Estimates, from a fitted model

Each compound, then its ML-estimated bandgap [eV]
K0.99Rb0.01EuPO4 (Pnma): 3.09
Tl8CuSe2O13: 2.24
As4CdSn2Zn: 0.45
Bi1.5Sb0.5Te3: 0.15
NdCrBiIO4: 1.73
Zn0.97Cd0.03Te: 2.24
C5Se3N5Cl: 3.36
AlGe0.3Sn0.7: 0.67
RbSbS0.7Te1.3: 0.98
Cd5Ga2Se8: 1.90
Cs2CdSi3Se8: 2.83
CoSe6P2: 1.48
Sr4V2(W2O7)3 (Fdd2): 1.00
FeO4Tl2: 1.87
HoRbTe2: 2.38
Cs4SnSe4: 2.45